ML-DFT-r2SCAN gives tetragonal Ta₂ReSiB₂Ir₆ in P4mm a ΔE_f of -0.5 eV/atom.